| crystal | theory | remark | n-type SBH [eV] |
|---|---|---|---|
| Fm-3m Au(111) on I-42d MgGeAs2(110) | ML-r2SCAN+rVV10 with HSE06 band edges | this method failed a lab check | 0.78 |